Machine-learning estimates, not calculations

Calculations on a nearest-neighbor Zr_{Al}–Te_{O} pair in corundum (Al2O3) with ML-HSE06 yield a complex binding energy for Fermi level in the middle of the gap (positive = bound) of 0.46 eV.
With surrogate r2SCAN, we obtain for chromium interstitial migration in WSe2 [No. 194] (bulk 2H, q = +1) a migration barrier of 0.94 eV.
With ML-estimated HSE06, we obtain for a nearest-neighbor Lu_{Hf}–B_{Hf} pair in HfO2 [No. 29] a complex binding energy for Fermi level at the host's own trapped hole's level (positive = bound) of 0.98 eV.
Calculations on a nearest-neighbor Ga_{i}–Ga_{i} pair in wurtzite GaN [No. 186] with ML-HSE06 yield a complex binding energy for neutral pair from neutral constituents (positive = bound) of 1.37 eV.